Approximate values from a learned model for real and hypothetical materials (not first-principles results):

compound & space group & case & theory & remark & result \\
\hline
SrNbVO6 & P-31c & - & ML-r²SCAN & - & static dielectric constant 39.2 \\
cubic Mg$_{3}$Rh$_{2}$ & P4$_{1}$32 & interstitial magnesium ($\mathrm{Mg_{i}}$) diffusion, path: the easiest & ML-r2SCAN on a learned potential's paths & - & migration barrier 0.38 eV \\
melt-quenched amorphous TiAgInSe (atomic ratio Ti:Ag:In:Se = 37:22:17:24) & - & - & ML-r²SCAN & a learned potential made the glass & static dielectric constant 21.0 \\
monoclinic SrNiAu$_{11}$ & C2/m & (20-1)-oriented surface & ML-r²SCAN & - & surface energy 0.93 J/m2 \\